Machine-learning estimates, not calculations

I-42d MgGeP2(100) on F-43m CuCl(110) by ML-r2SCAN+rVV10 -> ideal work of separation 0.98 J/m²